crystal & space group & theory & predicted electronic band gap [eV] \\
\hline
Sc$_3$Ru$_2$Cu & #123 & ML-r²SCAN & 0.00 \\
CaHg$_3$H$_8$Pd$_4$O$_{16}$ & #6 & ML-r²SCAN & 1.02 \\